Neither calculated nor measured, every value below is a machine-learned model's estimate of what the named method would find. Some random noise has been added.

For the binding energy (energy released when two neutral defects form a neutral pair) for one Ag atom in an interstitial position paired with Mn at a site normally held by La at nearest-neighbour distance in hexagonal La2O3, the ML-HSE06 value is 2.0 eV.
Our ML-HSE06 estimate of the defect binding energy (pair and separate parts all uncharged, positive means bound) for substitutional La on the Ga site and interstitial Ag side by side in wurtzite GaN is about 0.45 eV.
For the nearest-neighbour configuration of an interstitial Li atom and an extra Pd atom between lattice sites in AlN, ML-HSE06 gives the neutral-state binding energy as about 1.9 eV.
For one Cl atom in an interstitial position adjacent to Be at a site normally held by Al in α-Al2O3 (remark: all defects neutral), ML-HSE06 gives the binding energy as 4.1 eV.
The ML-HSE06 prediction for the neutral-state binding energy of the nearest-neighbour pair of substitutional Cd on the B site and O substituting for As in BAs (F-43m) is about 3.2 eV.
Here the binding energy (separated minus paired, all defects neutral) for Au substituting for Hf adjacent to As occupying one Zr site in HfZrO4 (Pc) is given by ML-HSE06 as about 4.0 eV.
Property: pair binding energy (energy of the isolated neutral defects minus that of the neutral pair); system: an interstitial Ni atom and one Se atom in place of a host Te atom in adjacent positions in the CdTe (F-43m) lattice; ML-HSE06 value: about 0.6 eV.
Within the ML-HSE06 approximation, the complex binding energy (sum of the two neutral formation energies minus that of the neutral pair) for cubic BN containing Cr at an interstitial site and one Cd atom in place of a host B atom as nearest neighbours takes the value 3.85 eV.
The predicted defect-defect binding energy for a complex of the Ti_i defect and one Li atom in an interstitial position at nearest-neighbour separation in GaSb (F-43m) (remark: all defects neutral), using ML-HSE06, is 0.94 eV.
The short answer is that the ML-HSE06 defect-pair binding energy (all species neutral, positive for attraction) for vanadium substituting for N next to La on the Si sublattice in Si2N2O (Cmc21) is about 3.2 eV.
For reference, the ML-HSE06 binding energy (neutral pair relative to its separate neutral parts, positive if bound) for a single Nb atom replacing Cu and Zr on the Cu sublattice in adjacent positions in the Cu2O (Pn-3m) lattice is 2.3 eV.
For fluorite CeO2 with Pt at an interstitial site sitting right next to N at an interstitial site, ML-HSE06 gives the defect binding energy (pair and separate parts all uncharged, positive means bound) as 3.3 eV.
For a system consisting of the 1NN complex of H at an interstitial site with the Zr_Zn substitutional defect in InGaZnO4 (P2/m) (remark: all defects neutral), the ML-HSE06 pair binding energy is 0.39 eV.
ML-HSE06 binding energy (energy released when two neutral defects form a neutral pair) for the Sb_N substitutional defect next to one vanadium atom in an interstitial position in AlN (P63mc): about 1.57 eV.
In the case of the first-neighbour pair formed by the F_Se substitutional defect and Zn at an interstitial site in ZnSe, the binding energy (cost of moving the two defects far apart, all species neutral) from ML-HSE06 is about 1.7 eV.
Using ML-HSE06, we find that the pairwise binding energy for GaP (F-43m) with a single Te atom replacing P sitting right next to substitutional Al on the Ga site (remark: all defects neutral) is 0.71 eV.
The ML-HSE06 value of the pair binding energy (energy of the isolated neutral defects minus that of the neutral pair) for the first-neighbour pair formed by substitutional C on the As site and substitutional Nb on the Al site in AlAs is about 1.93 eV.
Based on ML-HSE06, the pair binding energy (energy of the isolated neutral defects minus that of the neutral pair) for the first-neighbour pair formed by a single C atom replacing N and Pt at an interstitial site in Si3N4 (P63/m) is estimated at 4.83 eV.
